Within ML-r²SCAN, SrMgP$_{2}$Ti (Imm2, no. 44) is found to have a ΔH$_{f}$ of -1.01 eV per atom.